Estimates for ideal, clean interfaces

crystal	theory	remark	interfacial work of separation [J/m2]
tetragonal Ti₅Se₄(100)/orthorhombic tantalum monoboride (010) interface	ML-predicted r2SCAN+rVV10	-	2.27
cubic copper(100)/monoclinic tantalum diantimonide (001) interface	ML-predicted r2SCAN+rVV10	-	3.16
cubic silver(100)/tetragonal diplatinum silicide (112) interface	ML-predicted r2SCAN+rVV10	-	2.38
monoclinic CuAl(112̄)/cubic PrMg₂(110) interface	ML-predicted r2SCAN+rVV10	-	2.73
orthorhombic strontium pyroniobate (010)/cubic zinc gallate (100) interface	ML-predicted r2SCAN+rVV10	-	0.85
orthorhombic tungsten diphosphide (010)/hexagonal vanadium aluminum carbide (101̄0) interface	ML-predicted r2SCAN+rVV10	-	1.68
cubic sodium bromide (110)/tetragonal praseodymium oxytelluride (103) interface	ML-predicted r2SCAN+rVV10	-	0.55
cubic copper(111)/tetragonal Ti₃Ge(101) interface	ML-predicted r2SCAN+rVV10	-	3.17
cubic potassium(111)/tetragonal indium(101) interface	ML-predicted r2SCAN+rVV10	-	0.75
Fm-3m Rh(111) on Pm-3m PrB6(111)	ML-predicted r2SCAN+rVV10	-	3.39
tetragonal zirconium dihydride (112)/orthorhombic thallium fluoride (100) interface	ML-predicted r2SCAN+rVV10	this method failed a lab check: work of separation	0.73
titanium disilicide (111) [Fddd]/tungsten(100) [Im3̄m] interface	ML-predicted r2SCAN+rVV10	-	4.99